compound & method & remark & electron barrier [eV] \\
\hline
In(001) [I4/mmm] on a La$_{2}$O$_{2}$Se(01-11) [P-3m1] substrate, lattice match 2 & ML-r2SCAN+rVV10 with HSE06 band edges & this method failed a lab check & 1.23 \\
Nb$_{3}$Pt(110) [Pm-3n] on an InSe(0001) [P6$_{3}$/mmc] substrate & ML-r2SCAN+rVV10 with HSE06 band edges & this method failed a lab check & 0.74 \\
MoO$_{2}$(001) [P4$_{2}$/mnm] on a BaZrO$_{3}$(110) [Pm-3m] substrate & ML-r2SCAN+rVV10 with HSE06 band edges & this method failed a lab check & 1.42 \\
CoPt(001) [P4/mmm] on a SrCN$_{2}$(01-12) [R-3m] substrate & ML-r2SCAN+rVV10 with HSE06 band edges & this method failed a lab check & 1.73 \\
Cmcm ZrSi2(010) on Fm-3m CaF2(111), fit 2 & ML-r2SCAN+rVV10 with HSE06 band edges & this method failed a lab check & 2.10 \\
Sn(110) [I4$_{1}$/amd] on a Sb$_{2}$Se$_{3}$(100) [Pnma] substrate & ML-r2SCAN+rVV10 with HSE06 band edges & this method failed a lab check & 0.32 \\
Fm-3m YH2(111) on P63/mmc GaS(0001) & ML-r2SCAN+rVV10 with HSE06 band edges & this method failed a lab check & 0.31 \\
Fd-3m ScNi2(111) on I-42d ZnCN2(110) & ML-r2SCAN+rVV10 with HSE06 band edges & this method failed a lab check & 2.11 \\
C2/m Sr2Ru3O10(100) on P63/mmc SrAgP(0001) & ML-r2SCAN+rVV10 with HSE06 band edges & this method failed a lab check & 1.08 \\
MgPd(110) [Pm-3m] on a ScF$_{3}$(110) [Pm-3m] substrate & ML-r2SCAN+rVV10 with HSE06 band edges & this method failed a lab check & 1.73 \\
TaAs(001) [I4$_{1}$md] on a KBr(110) [Fm-3m] substrate & ML-r2SCAN+rVV10 with HSE06 band edges & this method failed a lab check & 0.82 \\
SrTl(110) [Pm-3m] on a LaBO$_{3}$(100) [Pnma] substrate & ML-r2SCAN+rVV10 with HSE06 band edges & this method failed a lab check & 1.84 \\